Surrogate-model predictions

Within ML-predicted HSE06, Ga on Si's site next to interstitial Fe in α-quartz SiO2 (remark: shallow levels aren't counted) is found to have a charge transition level (+1/0) below the conduction band minimum of 4.78 eV. An empty O lattice site paired with one Ag atom in place of a host Y atom at nearest-neighbour distance in cubic Y2O3 was studied in ML-predicted HSE06 (remark: shallow levels aren't counted), where its -2/-3 level below the conduction band minimum equals 0.06 eV. Within ML-HSE06, one Li atom in place of a host Hf atom adjacent to the Zr-on-Hf substitution in monoclinic HfO2 (remark: shallow levels aren't counted) is found to have a distance of the -1/-3 level below the conduction band of 3.96 eV. The nearest-neighbour pair of a single O interstitial and substitutional Be on the C site in diamond (C) was studied in ML-estimated HSE06 (remark: shallow levels aren't counted), where its transition level below conduction band (-1/-2) equals 1.42 eV.